Rough figures, taken from calculations and perturbed at random

1. monoclinic ZrO2 (P21/c), N substituting for O adjacent to Al at a site normally held by Zr: approximate HSE06 energy lowering upon pairing, Al_Zr(-1) + N_O(-1) → Al_Zr–N_O(-2) -0.96 eV
2. zinc-blende BAs, C_As-H_i pair: approximate HSE06 fixed-charge binding energy (q = -1) 1.51 eV
3. monoclinic HfO2, tantalum atom occupying a hafnium site beside calcium at a hafnium site: approximate HSE06 (remark: the host may rearrange around Ca_Hf(0)) binding energy (positive if they attract) (between neutral defects) 3.26 eV
4. bixbyite In2O3, C_O-Ga_In complex: approximate HSE06 (remark: the host may rearrange around C_O(+4)) binding energy (positive if they attract) (C_O(+4) + Ga_In(0) + e⁻ → C_O–Ga_In(+3)) 1.34 eV
5. ZrSiO4 (I41/amd), P_Si substitutional defect paired with substitutional P on the Si site at nearest-neighbour distance: approximate HSE06 (remark: some electrons of P_Si–P_Si(-4) may be the host's own; P_Si–P_Si(-4) may not be converged; some electrons of P_Si(-3) may be the host's own) binding energy (positive if they attract) (P_Si(-3) + P_Si(-1) → P_Si–P_Si(-4)) 0.01 eV
6. β-Ga2O3, Mg replacing a Ga atom paired with a Si_Ga substitution: approximate HSE06 neutral complex dissociation energy 4.09 eV
7. 2H-MoS2, Se_S-Ti_Mo complex: approximate HSE06 pair binding energy (Se_S(0) + Ti_Mo(-2) → Se_S–Ti_Mo(-2)) 0.04 eV
8. hexagonal La2O3 (P-3m1), N_O-Sr_La complex: approximate HSE06 (remark: N_O(+4) may not be converged) binding energy for N_O(+4) + Sr_La(-1) → N_O–Sr_La(+3) 0.72 eV
9. alpha-quartz SiO2, nearest-neighbor pair of a Sn atom occupying a Si site and Sn substituting for Si: approximate HSE06 binding energy evaluated at the valence band's top -0.29 eV
10. Hf0.5Zr0.5O2 in hafnia's polar orthorhombic form, with Hf and Zr in alternate (001) planes, C at an O site next to N in place of one O atom: approximate HSE06 (remark: a level of C_O–N_O may be missing) binding energy for all-neutral constituents 2.84 eV
11. hafnon, HfSiO4, Ti on the Hf sublattice and Al substituting for Si on neighbouring sites: approximate HSE06 complex binding energy, Al_Si(+1) + Ti_Hf(0) → Al_Si–Ti_Hf(+1) -0.19 eV
12. zinc-blende InP, substitutional Be on the In site as a nearest neighbour of one Si atom in place of a host In atom: approximate HSE06 binding energy, neutral complex from neutral partners 1.69 eV
13. w-AlN, Zn on the Al sublattice immediately neighbouring the Al monovacancy: approximate HSE06 (remark: Zn_Al–v_Al can rearrange into a lower defect; v_Al can rearrange into a lower defect) association energy for Zn_Al(-1) + v_Al(0) → Zn_Al–v_Al(-1) 0.36 eV
14. tungstenite (WS2) (P63/mmc), Mo on W's site next to a vacancy of S: approximate HSE06 stabilization energy of the pair in Mo_W(0) + v_S(0) → Mo_W–v_S(0) -0.05 eV
15. α-Al2O3, N_O-V_Al pair: approximate HSE06 (remark: N_O–v_Al can rearrange into a lower defect; v_Al can rearrange into a lower defect) charge-conserving binding energy for N_O(0) + v_Al(-3) → N_O–v_Al(-3) 0.03 eV
16. diamond cubic Si (Fd-3m), C on Si's site next to interstitial Co: approximate HSE06 binding energy (positive if they attract) (between neutral defects) 0.37 eV
17. zinc-blende GaAs, Si-on-As substitution immediately neighbouring Si occupying one As site: approximate HSE06 binding energy for E_F pinned at the conduction band's bottom -0.18 eV
18. β-Si3N4 (P63/m), Mg substituting for Si next to Mg at a Si site: approximate HSE06 (remark: Mg_Si–Mg_Si(-4) may not be converged) complex binding energy for total charge -4 -1.93 eV
19. wurtzite ZnO, interstitial H atom paired with the In-on-Zn substitution at nearest-neighbour distance: approximate HSE06 fixed-charge binding energy (q = +2) -0.7 eV
20. 4H-SiC (P63mc), Al_Si substitutional defect adjacent to Mg on the Si sublattice: approximate HSE06 binding energy, neutral complex from neutral partners 0.83 eV
21. diamond (C), first-neighbour pair formed by the Si_C substitutional defect and an extra H atom between lattice sites: approximate HSE06 binding energy (positive if they attract) (Si_C(0) + H_i(+1) → Si_C–H_i(+1)) 0.27 eV
22. alpha-SnO, Y_Sn-V_O complex: approximate HSE06 (remark: Y_Sn–v_O(+1) has rearranged away from the named sites) pair binding energy for a Fermi level at the conduction band's bottom 0.09 eV
23. BN (F-43m), Mg atom occupying a B site next to Mg substituting for B: approximate HSE06 association energy for Mg_B(-1) + Mg_B(-1) → Mg_B–Mg_B(-2) -0.86 eV
24. orthorhombic Si2N2O, nearest-neighbor pair of substitutional N on the O sublattice and a N_O substitution: approximate HSE06 reaction energy gain for N_O(+1) + N_O(+1) → N_O–N_O(+2) 2.45 eV